Estimates for ideal, clean interfaces

surrogate r²SCAN+rVV10 predicts that P3121 IrGe4(10-11) on Pm-3m ZrRu(110) has a work of separation of 3.2 J/m².
surrogate r²SCAN+rVV10 gives HoS(100)/Pd4S(110) a work of separation of 2.5 J/m².
surrogate r²SCAN+rVV10 gives TiRe(100)/Ta(100) a work of separation of 5.4 J/m².
surrogate r²SCAN+rVV10 gives YB2(10-11)/Rb2SnCl6(110) (remark: this method failed a lab check: work of separation) a work of separation of 1.5 J/m².
surrogate r²SCAN+rVV10 gives CaGeN2(110)/HfSe3(001) a work of separation of 0.4 J/m².
surrogate r²SCAN+rVV10 gives Fm-3m LiF(100) on Fm-3m Li3Sb(100) a work of separation of 0.5 J/m².
surrogate r²SCAN+rVV10 predicts that V(110)/hexagonal CdSe(0001)A (remark: this method failed a lab check: work of separation) has a work of separation of 2.5 J/m².
surrogate r²SCAN+rVV10 gives PtSn2(110)/ZrSiO4(100) (remark: this method failed a lab check: work of separation) a work of separation of 0.4 J/m².